Neural-network predictions for real and hypothetical materials:

formula, space group, theory, remark, result
TlUO2(HCO3)(CO3), "P21/c, no. 14", ML-DFT-r2SCAN, -, hole eff. mass 5.7 m0
Mg4 Te5 Zn1, "R3m, no. 160", ML-DFT-r2SCAN, -, formation enthalpy -0.94 eV atom⁻¹
Al5 Ba1 Pt3, "Cmcm, no. 63", ML-DFT-r2SCAN, -, formation enthalpy -0.99 eV atom⁻¹
C4H12AlF5N10, "Fdd2, no. 43", ML-DFT-HSE06, -, predicted energy band gap 5.72 eV
Ba2ZnAgClO3, C2, ML-r2SCAN+rVV10, -, compression modulus 67 GPa
Cl6 I2 K1 Mn3 Na1, "P21212, no. 18", ML-r2SCAN+U+rVV10, -, hole eff. mass 3.19 m0
a-Sn47W13Te40 (at.%), -, ML-r2SCAN with HSE06's shift, a learned potential made the glass; this method failed a lab check, predicted Tauc band gap 0.60 eV
P63/mmc AlTi4N3(0001) on Cmce P(010), -, ML-r2SCAN+rVV10 with HSE06 band edges, this method failed a lab check, n-SBH 0.21 eV